# Surrogate-model predictions for possibly hypothetical materials (not calculations)

ML-r²SCAN+U run on FeVO3 (iron vanadium oxide) [#62] (remark: without LO-TO splitting) finished: highest Γ-point phonon frequency = 692 1/cm
ML-r²SCAN+rVV10 run on Nb-Re-Bi compound Nb4ReBi8 [#25] finished: plasma energy ħω_p = 1.94 eV
ML-r²SCAN with hybrid band edges run on a-Al0.7Zr0.3O1.65/Ge insulator-semiconductor interface (remark: a learned potential made the glass; this method failed a lab check) finished: CBO (insulator relative to the semiconductor) = 2.71 eV
an ML model of a learned potential run on Si0.6Al0.4O0.957N0.562 glass finished: density ρ = 2.76 g/cm³
ML-r²SCAN+U run on Sr2Ti2O5 (strontium titanium oxide) [#123] finished: shear modulus = 83 GPa
ML-DFT (r2SCAN) run on vanadium in molybdenum at 800 K finished: free energy change per solute atom on segregation from the bulk to grain boundaries = -0.01 eV
ML-DFT (r2SCAN) run on 75ZrO2-8.7Y2O3-16.3HfO2 glass (mol%) (remark: a learned potential made the glass) finished: dielectric constant κ (static) = 22.6
ML-DFT (r2SCAN) run on Ag2CdSnSe4 (silver cadmium tin selenide) [#14], (011) face finished: ionization energy = 5.61 eV
ML-r²SCAN+rVV10 with HSE06 band edges run on LiI(100)/BaH2(001), coincidence cell 2 finished: valence band discontinuity ΔEv (positive if higher in the film) = -0.17 eV
ML-HSE06+SOC run on In0.375Ga0.625As/ZnS0.25Se0.0625Te0.6875 interface, coherently strained to (110)-oriented InAs (remark: this method failed a lab check) finished: valence band discontinuity ΔEv (positive if higher in the first layer) = 0.37 eV
ML-r²SCAN+rVV10 run on Ba3GaSb3 (barium gallium antimonide) [#62] finished: electron band mass = 0.43 m₀
ML-DFT (r2SCAN) run on Si19N4 [#217] finished: bulk modulus B = 110 GPa